{"compound": "Pd7Ga2O10", "space_group": "P2/m", "method": "ML-r2SCAN+U", "reflectance (633 nm) [%]": 36}